Q: What does ML-r2SCAN and r2SCAN+rVV10 give for Cd₅Be₃Te₈ (P4₁2₁2, tetragonal)?
A: The static dielectric constant is 10.